# Surrogate-model predictions

With ML-DFT-r2SCAN, we obtain for the triclinic Rb2B2P2O9 (1 -1 0) surface in P-1 (from the bulk band edges) an ionization energy of 6.82 eV.